Estimates from a network trained on simulations (not first-principles results):

LiLa3Al2 (space group P-3m1) by ML-DFT (r2SCAN) → predicted band gap 0.0 eV
amorphous Si61Ca23Ti16 oxide by ML-r²SCAN+rVV10 (remark: a learned potential made the glass) → density 2.7 g/cm³
Hf3GeO8 (space group I-42m), V on Hf's site by ML-r²SCAN with HSE06 band edges (remark: further charges may be stable) → transition level above valence band (0/-1) 3.1 eV
Ba5CaO6 (space group C2/m), (10-1) facet, from the bulk band edges by ML-DFT (r2SCAN) → ionization energy 3.3 eV
SrDyCuSe3 (space group Pnma), migration of the Sr interstitial, ion charge: 2, path: the easiest by ML-r²SCAN+rVV10 on a learned potential's paths → migration barrier 1.1 eV
La2TeO6 (space group P-3) by ML-r²SCAN, quasi-harmonic to first order → mean linear thermal expansion at 300 K by r2SCAN 8 10⁻⁶/K
I4/mmm Ca4P2O(001) on Pna21 ZnSiN2(010) by ML-r²SCAN+rVV10 with HSE06 band edges → valence offset (film less substrate) 1.7 eV
Sc4N (space group Cmce), (100) facet by ML-r²SCAN+rVV10 → work function 3.3 eV
AgCl(100) deposited on Cu2ZnSiS4(110) by ML-r²SCAN+rVV10 with HSE06 band edges → valence offset (film less substrate) -0.7 eV
VSe (space group Cmc2_1), (010) facet by ML-r²SCAN+rVV10 → ionization energy 4.9 eV
Ca3WO6 (space group R-3) by ML-r²SCAN+rVV10 → formation energy -3.1 eV/atom
glassy Te-Ti-Ga-Pb-O (cation ratio Te:Ti:Ga:Pb = 47:26:19:8) by ML-r²SCAN with HSE06's shift (remark: a learned potential made the glass; this method failed a lab check) → predicted Tauc gap 3.7 eV
Ag2CdSiS4 (space group I-4) by ML-DFT (r2SCAN) → formation energy -0.6 eV/atom
interface between largely disordered LaRe and amorphous SiO2 by ML-DFT (r2SCAN) (remark: a learned potential made the glass) → unrelaxed work of separation 3.0 J/m²
interface between Mg3Hf and amorphous HfSiO4 by ML-DFT (r2SCAN) (remark: a learned potential made the glass) → unrelaxed work of separation 1.4 J/m²
Ca3BiSb (space group Pmmn), Bi migration by the vacancy mechanism, charge: 2, path: the easiest by ML-r²SCAN+rVV10 on a learned potential's paths → migration barrier 1.6 eV
Sc3SbGa (space group C2/c), (11-1) facet by ML-r²SCAN+rVV10 → work function 3.5 eV
CaTiTcTeRuO9 (space group P-1) by ML-r²SCAN+U (remark: without LO-TO splitting) → highest zone-center phonon frequency 768 cm-1
YB4 (space group Cmme) by ML-r²SCAN+rVV10 → bulk modulus 182 GPa
Ca2Al6Bi (space group P-3m1) by ML-DFT (r2SCAN) → shear modulus 25 GPa
junction between BaxPb1−xZrO3 (x = 0.5) and BaxSr1−xHfO3 (x = 0.5), coherently strained to (001)-oriented SrSnO3 by an ML model of a dielectric-dependent hybrid + spin-orbit coupling (remark: this method failed a lab check) → electron barrier from the first layer into the second 0.9 eV
LiI(100) grown on Ca4Sb2O(001), lattice match 2 by ML-r²SCAN+rVV10 (remark: this method failed a lab check) → work of separation 0.5 J/m²
Mg6PtSn2 (space group Immm), (001) facet by ML-DFT (r2SCAN) → work function 3.9 eV
glassy Si-Y-Sr-O (cation ratio Si:Y:Sr = 45:29:26) by ML-hybrid DFT (HSE06) (remark: a learned potential made the glass) → predicted gap with tail states 5.4 eV